- NbN(100) contact to ML MoSSe (Se side down): ML-r2SCAN+rVV10 energy per unit area to separate the interface into unrelaxed slabs 0.95 J/m²
- amorphous Si81Cu19 oxide: ML-DFT (r2SCAN) (remark: a learned potential made the glass) low-frequency dielectric constant 4.55
- Nb(100) contact to ML MoTe2: ML-r2SCAN+rVV10 energy per unit area to separate the interface into unrelaxed slabs 1.92 J/m²
- Sb2S3 in C2/m, (100) surface: ML-r2SCAN+D4 ionization potential (IP) 5.69 eV
- hexagonal Sr5S3(11-20) surface in P6_3/mcm: ML-r2SCAN+rVV10 γ_surf 0.57 J/m²
- PdCoO2(01−12)/TiAl(101) interface: ML-r2SCAN+rVV10 (remark: this method failed a lab check) work of interfacial separation per unit area 3.71 J/m²
- monoclinic RhSiO3 in C2/c: ML-HSE06 with spin-orbit coupling where it matters, over all directions conduction-band effective mass 2.68 m_e
- orthorhombic Ca2MgNi2 in Immm, V_Ni^0 defect, Ni-rich: ML-DFT (r2SCAN) formation energy E_f 0.55 eV
- rhombohedral Cu2BN2Cl in R-3m: ML-hybrid DFT (HSE06) estimated band gap 2.13 eV
- C2MoAl8 in C2/m: ML-DFT (r2SCAN) formation energy -0.14 eV per atom
- tetragonal Rb3TeF8 in I-42m: ML-DFT (r2SCAN) ε∞ 2.38
- monoclinic BiCuO2 in P2_1/m: ML-hybrid DFT (HSE06) ε∞ 5.76
- rhombohedral ZrScO3 in R-3c: ML-r2SCAN+U average linear thermal expansion coefficient at 300 K 6.6 10⁻⁶/K
- rhombohedral KAcTeSe in R3m, interchange of one Ac atom and one Te atom, charge: 0: ML-r2SCAN+rVV10 swap energy ΔE_swap for two nearby atoms 7.49 eV
- rhombohedral NiSi64 in R-3m, Cd_Si defect: an ML model of the study of a defect (r2SCAN, against HSE06's band edges) (remark: further charges may be stable) E_form (mid-gap Fermi level, growth conditions favoring the defect) 2.06 eV
- tetragonal CaInSb in P4/nmm: ML-DFT (r2SCAN) estimated band gap 0.00 eV
- Cs3SrCu18Ni2P7 in P3m1: ML-hybrid DFT (HSE06) estimated band gap 0.00 eV
- orthorhombic Ca2InGaO5 in Imma, Mg_Ga defect: ML-r2SCAN with HSE06 band edges (remark: further charges may be stable) acceptor level (0/-) above Ev 0.65 eV
- monoclinic Ca3Ga2P4 in C2/c: ML-DFT (r2SCAN) ε(0) 18.7
- diamond(111) with a Nb3Ga2 overlayer: ML-DFT (r2SCAN) interfacial energy γ 3.68 J/m²
- monoclinic Ca4AlNbO8 in P2_1/c, V_O defect, in the growth that favours it most: ML-r2SCAN with HSE06 band edges (remark: further charges may be stable) defect formation energy with EF halfway between the VBM and CBM -0.54 eV
- monoclinic YPd3La2(1 1 -1) surface in C2/c: ML-DFT (r2SCAN) meta-GGA (r2SCAN) adsorption energy for *O -2.83 eV
- cubic YMgRhAl in F-43m: ML-DFT (r2SCAN) Drude plasma energy ħΩ_p 5.10 eV
- tetragonal CuAlZrS4 in P4/nbm: ML-DFT (r2SCAN) isotopically pure average lattice thermal conductivity at 300 K (r2SCAN, BTE) 3.7 W m-1 K-1